crystal; space group; system; functional; remark; result
SnAu6O8; Fm-3m; -; ML-r²SCAN+U; -; predicted band gap Eg 0.00 eV
Ru2Si/ZnSe (001); -; -; ML-r2SCAN meta-GGA; -; interfacial energy γ 1.41 J/m^2
CaLaPt; Pnma; -; ML-r2SCAN meta-GGA; -; G 16.1 GPa
Ca4Sb2O (001)/Ga3PO7 (11-20) interface; -; -; ML-r²SCAN+rVV10; this method failed a lab check; work of separation W_sep 1.94 J/m^2
Ni (001) on In2O3 (110) (bixbyite structure); -; -; ML-r²SCAN+rVV10 with HSE06 band edges; -; n-type Schottky barrier -0.17 eV
Cu3Au (110)/La2Hf2O7 (110) interface; -; -; ML-r²SCAN+rVV10; this method failed a lab check; work of separation W_sep 0.97 J/m^2
Gd3In2Ru3; C2/m; (10-1) surface; ML-r2SCAN meta-GGA; -; WF 3.49 eV
Sr2HfO4; P21/c; O vacancy; ML-HSE06 hybrid DFT; further charges may be stable; (+/0) thermodynamic transition level above the valence band edge 4.11 eV
SrHfF6; Cmme; F vacancy, in the growth regime where the defect forms most readily; ML-r²SCAN with HSE06 band edges; further charges may be stable; defect formation energy with EF halfway between the VBM and CBM -1.77 eV
NiGeSeO6; P-31c; -; ML-r²SCAN+U and HSE06; -; static dielectric constant 10.3
Al (110)/La2O2S (0001) stack; -; -; ML-r²SCAN+rVV10 with HSE06 band edges; this method failed a lab check; n-type Schottky barrier 0.79 eV
YOF (0001)/YGe (001) interface; -; -; ML-r²SCAN+rVV10; this method failed a lab check; work of separation W_sep 0.76 J/m^2
Li2HgGeSe4; I-42m; -; ML-r²SCAN+rVV10; -; K0 38.0 GPa
Cu2PdO4; C2/m; -; ML-r²SCANh; -; predicted band gap Eg 0.92 eV
amorphous 22.7Al2O3·41.7ZnO·35.6TiO2; -; -; ML-r2SCAN meta-GGA; a learned potential made the glass; total dielectric constant (electronic + ionic) 14.9
GaFe2Se2; Cmcm; -; ML-r2SCAN meta-GGA; -; K0 34.5 GPa
monolayer antimonene on HfSiS; -; -; ML-r²SCAN+rVV10 with HSE06 band edges; this method failed a lab check; n-type Schottky barrier 1.22 eV
WSSe monolayer (S side down)/Al (110) interface; -; -; ML-r²SCAN+rVV10; -; unrelaxed W_sep 0.59 J/m^2
YMgGa2; Fm-3m; -; ML-r2SCAN meta-GGA; -; K0 65 GPa
a-HfO2–largely disordered Cd interface, with 4.5 O/nm² at the interface; -; -; ML-r2SCAN meta-GGA; a learned potential made the glass; rigid work of separation 3.01 J/m^2
NiPS3 (001)/Bi2SiO5 (100); -; -; ML-r²SCAN+rVV10 with HSE06 band edges; -; VBM of NiPS3 relative to Bi2SiO5 0.97 eV
(112) Ti6PtPb surface; P-4m2; -; an ML model of the study of adsorption in HSE06 (starting from r²SCAN's structures); -; ΔE_ads(OH) at the HSE06 level -2.55 eV
LiLa2HO3; Immm; -; ML-HSE06 hybrid DFT; -; optical dielectric constant 4.66
Y3Mn2C6; P63/m; -; ML-r2SCAN meta-GGA; -; Drude plasma frequency calculated with r2SCAN 1.95 eV